Al₂AsP (112) (P4̄m2) [zincblende (110)] covered by cubic RuAl (100) by ML-r²SCAN+rVV10 → interface dipole -0.2 eV
tetragonal CuGaTe₂ (103) covered by rhombohedral IrF₃ (101̄4) by ML-r²SCAN+rVV10 → interface dipole 2.3 eV
Fm-3m PbSe(100) on Pmc21 InGaN2(100) [wurtzite (11-20)] by ML-r²SCAN+rVV10 → interface dipole -0.1 eV
orthorhombic GeAsSe (001) covered by cubic LiBr (100) by ML-r²SCAN+rVV10 → interface dipole 0.2 eV
half-Heusler YNiSb (100) covered by orthorhombic Rb₂PtS₂ (011) by ML-r²SCAN+rVV10 → interface dipole -2.4 eV
cubic SrTiO₃ (110) covered by cubic SrTiO₃ (100) by ML-r²SCAN+rVV10 → interface dipole 0.2 eV
Fm-3m PbTe(100) on P4/nmm PbBrF(001) by ML-r²SCAN+rVV10 → interface dipole -0.1 eV
P63/mmc Zr(10-11) on F-43m AlAs(110), fit 2 by ML-r²SCAN+rVV10 → interface dipole -0.6 eV
rhombohedral MgPSe₃ (0001) covered by hexagonal Ti (101̄0) by ML-r²SCAN+rVV10 → interface dipole -1.2 eV
tetragonal PtS (101) covered by cubic ScAl₃ (110) by ML-r²SCAN+rVV10 → interface dipole -1.6 eV
trigonal HfSe₂ (0001) covered by monoclinic ZnSiO₃ (110) by ML-r²SCAN+rVV10 → interface dipole 0.4 eV
cubic ZrO₂ (111) covered by monoclinic Sc₂Si₂O₇ (110) by ML-r²SCAN+rVV10 → interface dipole 0.1 eV